| compound | symmetry | method | remark | result |
|---|---|---|---|---|
| I41/amd Mg2NF(101) on R-3m Ge4As2Te7(0001) | - | ML-r2SCAN+rVV10 | this method failed a lab check | work of separation 0.4 J/m² |
| GaSc$_{9}$B$_{2}$N$_{12}$ | Pmc2$_{1}$ | ML-DFT (r2SCAN) | - | mean linear thermal expansion at 300 K 8 ppm/K |